Neural-network predictions:

According to ML-DFT (r2SCAN), glassy Si$_{0.7}$Al$_{0.3}$O$_{1.85}$ (remark: a learned potential made the glass) has a formation energy of -2.95 eV/atom.
At the ML-DFT (r2SCAN) level, ordered ZrSn$_{0.5}$Si$_{1.5}$ (space group Cmcm, orthorhombic) shows a plasma frequency of 3.42 eV.
According to an ML model of a dielectric-dependent hybrid with spin–orbit coupling, LaScO3/PbSnO3 on LaScO3(001) (remark: this method failed a lab check) has a hole barrier from the first layer into the second of -0.59 eV.
At the ML-DFT (r2SCAN) level, intermetallic In$_4$FeBiPd$_{17}$ (space group P-3m1, trigonal) shows a shear modulus of 48.2 GPa.